Estimates for ideal, clean interfaces

## film of CsCl-type VTc(100) on trigonal Ni₂In₃(011̄1)
surrogate r2SCAN+rVV10 results
W_sep: 3.8 J/m²

## film of cubic LaMg(110) on hexagonal NbN(101̄0)
surrogate r2SCAN+rVV10 results
W_sep: 2.7 J/m²

## film of cubic ScAl₃(100) on half-Heusler YNiSb(100)
surrogate r2SCAN+rVV10 results
remark: this method failed a lab check: work of separation
W_sep: 2.5 J/m²

## film of cubic Ir(111) on cubic HfRu(110)
surrogate r2SCAN+rVV10 results
W_sep: 5.2 J/m²